GaRb4N3 (P42/mmc, no. 131), (1 0 0) face by ML-r²SCAN -> surface energy 0.18 J/m2